CsAl2B2PdO6F4 [C2/m], T = 300 K / ML-r2SCAN / isotopically pure lattice thermal conductivity: 5.7 W/(m K)
CdSn3Se7 (cadmium tin selenide) [R-3], temperature: 300 / ML-r²SCAN+rVV10 / mean κ_lat at room temperature with no phonon–isotope scattering (r2SCAN phonon BTE): 2.57 W/(m K)
ordered RuSe0.5S1.5 [R-3], temperature: 300 / ML-r²SCAN+rVV10 / mean κ_lat at room temperature with no phonon–isotope scattering (r2SCAN phonon BTE): 21.1 W/(m K)
ZnSr15O16 (zinc strontium oxide) [R3m], temperature: 300 / ML-r2SCAN / mean κ_lat at room temperature with no phonon–isotope scattering (r2SCAN phonon BTE): 3.4 W/(m K)